PtGeSe (space group Pca2_1), arsenic incorporated on the selenium sublattice (As_Se); ML-r2SCAN with HSE06 band edges (remark: further charges may be stable); trap level E_t − E_v (-/0): 0.00 eV
AuSn on InAlAs2 (001); ML-r2SCAN with HSE06 band edges (remark: this method failed a lab check); n-type Schottky barrier height: 0.64 eV
wurtzite-stannite Ag2ZnGeS4; ML-DFT-r2SCAN; high-frequency relative permittivity: 6.31
Co on BeTe (001); ML-DFT-r2SCAN; interface energy: 2.26 J m⁻²
a-Se-Te-Si (17 at.% Te and 10 at.% Si, balance Se); ML-r2SCAN+rVV10 (remark: a learned potential made the glass); density: 4.30 g/cm³
CaMg5Cu6 (space group C2/m); ML-DFT-r2SCAN; plasma frequency: 6.11 eV
K2ZrSb2Te6 (space group C2/m), neutral vacant antimony site (Va_Sb), Sb-rich limit; ML-r2SCAN+rVV10; formation energy E_f: 1.99 eV
Ca3Mg3In8 (space group Immm), (001) surface; an ML model of the study of adsorption in HSE06 (starting from r2SCAN's structures); CO adsorption energy (HSE06): -0.67 eV
LaBiS2 (space group R3m); ML-r2SCAN+rVV10; predicted band gap: 0.00 eV
Sc3CoC4 on β-Ga2O3(001); ML-DFT-r2SCAN; interface energy: -2.87 J m⁻²
K2ThSeS2 (space group C2/m); ML-r2SCAN+rVV10; shear modulus G: 19.2 GPa
Sr2MgIrO6 (space group I4/m); ML-DFT-HSE06; predicted band gap: 1.61 eV
CuFeRhPt (space group Pmmm); ML-DFT-r2SCAN; plasma frequency: 5.33 eV
KLaNb4O12 (space group Amm2); ML-DFT-r2SCAN; formation energy per atom: -3.04 eV per atom
CsPaAs2 (space group P63/mmc); ML-DFT-r2SCAN; shear modulus G: 22.4 GPa
Mg (0001) contact to 1L-MoS2; ML-r2SCAN+rVV10 with HSE06 band edges (remark: this method failed a lab check); n-type Schottky barrier height: 0.39 eV
amorphous SiO2/HfO2 with an oxide layer of 50% Tm and 50% W, at 10.9×10¹⁴ cations/cm²; ML-DFT-r2SCAN (remark: a learned potential made the glass; this method failed a lab check; the HfO2 is largely crystalline); threshold voltage shift: -0.120 V
NaYGeO4 (space group P-3m1); ML-r2SCAN and HSE06; high-frequency relative permittivity: 2.94
Nb3Sn on Si(110), with segregated Li; ML-r2SCAN with HSE06 band edges (remark: this method failed a lab check); n-type Schottky barrier height: 0.30 eV
La3PdN(100) surface (space group Pm-3m); ML-DFT-r2SCAN; surface formation energy: 0.70 J m⁻²
MgPdPt2B(101) surface (space group P4/mmm); ML-DFT-r2SCAN; surface formation energy: 1.31 J m⁻²
Cu2CdSiTe2S2 (space group Fmm2), indium incorporated on the cadmium sublattice (In_Cd); ML-DD-RSH-CAM (remark: further charges may be stable); trap level E_t − E_v (-/0): 1.03 eV
Cu2HgGeS4 (space group Pmn2_1), nitrogen incorporated on the sulfur sublattice (N_S); ML-DD-RSH-CAM (remark: further charges may be stable); trap level E_t − E_v (-/0): 1.06 eV
junction between β-Al0.5In0.25Ga1.25O3 and β-In0.5Al1.5O3, (001) orientation, at the in-plane lattice constant of β-Al1.25In0.25Ga0.5O3; an ML model of a dielectric-dependent hybrid + spin-orbit coupling (remark: this method failed a lab check); conduction band offset E_c(β-Al1.5In0.5O3) − E_c(β-Al0.5In0.25Ga1.25O3): 0.60 eV
SrBiRhO6(331) surface (space group F-43m); ML-DFT-r2SCAN; surface formation energy: 0.52 J m⁻²
Tm6IO12 (space group R-3), (0001) surface; ML-DFT-r2SCAN; surface formation energy: 0.88 J m⁻²
3C-Ag, dilute Zr dopant; ML-DFT-r2SCAN; solution energy E_sol (elemental solute reference): 0.39 eV
R-3m As (0001) on top of Fm-3m TiN (100); ML-r2SCAN+rVV10 (remark: this method failed a lab check); separation work: 0.80 J m⁻²
CaCu2H12C14O17 (space group C2/c); ML-r2SCAN+rVV10; effective mass of electrons: 15.5 m_e
a-SiZnON (34.5 at.% Si, 7.6 at.% Zn, 20.9 at.% O and 37.1 at.% N); ML-r2SCAN+rVV10 (remark: a learned potential made the glass); density: 3.17 g/cm³
As dissolved in Co (hcp) at 550 K; ML-DFT-r2SCAN; free energy of grain boundary segregation: -0.51 eV
Li2GaAlTe4 (space group I-4); ML-r2SCAN+rVV10; average lattice thermal conductivity κ_L at 300 K without isotope scattering (Boltzmann transport equation, r2SCAN): 6.0 W m-1 K-1